compound & symmetry & theory & phonon free energy F$_{ph}$(1000 K) [meV atom⁻¹] \\
\hline
cubic Zr$_{20}$V$_3$In$_6$Sb$_{13}$ & #229 & ML-DFT (r2SCAN) & -422 \\
rhombohedral RaCaMn$_2$Sb$_2$F$_2$ & #161 & ML-r2SCAN+rVV10 & -430 \\
orthorhombic La$_3$BiO$_7$ & #20 & ML-DFT (r2SCAN) & -286 \\
pyrochlore calcium pyroantimonate & - & ML-DFT (r2SCAN) & -198 \\
cubic Re$_2$Al$_3$Si & #227 & ML-DFT (r2SCAN) & -297 \\
MnInAlTeSe3 & P1, #1 & ML-r2SCAN+rVV10 & -437 \\
orthorhombic ordered Hf$_{0.125}$Zr$_{0.875}$O$_2$ & #36 & ML-DFT (r2SCAN) & -198 \\
monoclinic Ba$_2$Ge$_5$N$_8$ & #9 & ML-DFT (r2SCAN) & -208 \\